A machine-learned model estimated all of the following values to approximate the stated functional; they are not calculations or measurements. Some random noise has been added.

The dopant segregation energy (best interface site relative to the semiconductor interior, negative if the interface is preferred) that surrogate DFT-r2SCAN assigns to an interface between a-Sc0.9Al0.1O1.5 and Si(100) containing a single Pt interstitial (remark: an idealized interface; a learned potential made the glass) is -0.3 eV.
Result for a N interstitial complexed with C substituting for N in AlN, surrogate DFT-HSE06 level, E_bind for neutral pair from neutral constituents (energy cost of separating the pair): about 3.60 eV.
We report the surrogate DFT-r2SCAN segregation energy per atom (most stable interface position minus a position inside the semiconductor) for one Cu atom in an interstitial position at the Si(100) face beneath a layer of Cu3Se2 (remark: an idealized interface) as -1.4 eV.
The surrogate DFT-HSE06 functional places the sequential binding energy (energy with which the preformed neutral cluster holds one further neutral interstitial) for the defect in germanium (Ge) made by adding the Ta interstitial to the CV complex at 5.2 eV.
The short answer is that the surrogate DFT-r2SCAN dopant segregation energy for B at an interstitial site at the interface of TiCu2Al on Si(111) (remark: an idealized interface) is -3.5 eV.
Based on surrogate r2SCAN+rVV10, the impurity-modified work of separation for Ag(111) in contact with W-ended tungsten carbide-structured WC(0001) across an interface containing 0.86 ML of C (remark: this method has passed no lab check, and failed one on pairs that react) is estimated at about 1.98 J/m^2.
With the surrogate DFT-HSE06 functional, the interstitial trapping energy (energy before capture minus energy after, neutral charge states throughout) for a single S interstitial added to a complex of one vacancy and two In on adjoining lattice sites in Si-I works out to about 4.8 eV.
Question: For Ag(001) deposited over P at an areal density of 11.4 nm^-2 on HfO2(210) (polar orthorhombic hafnia type) (remark: not checked against measurements), what is the relaxed work of separation in surrogate DFT-r2SCAN? Answer: 0.4 J/m^2.
The table lists the surrogate DFT-HSE06 binding energy E_b (neutral pair from neutral constituents, isolated defects minus complex) for the Cr-S pair (CrGe–SO) in α-quartz germanium dioxide as 0.47 eV.
For the association energy (neutral pair from neutral constituents, positive if bound) of Ag on Si's site next to Ta on Si's site in zinc-blende SiGe (F-43m, an ordered alloy), surrogate DFT-HSE06 yields 1.18 eV.
In the case of Sb on O's site next to interstitial Ag in Cu2O (Pn-3m), the binding energy E_b for neutral defects (> 0 is attractive) from surrogate DFT-HSE06 is 2.0 eV.
In surrogate DFT-r2SCAN, the work of separation after relaxation associated with MnP-structured NiGe(011) coated with Bi(0001), with 13.3 atoms/nm² of C at the boundary (remark: not checked against measurements) is 0.1 J/m^2.
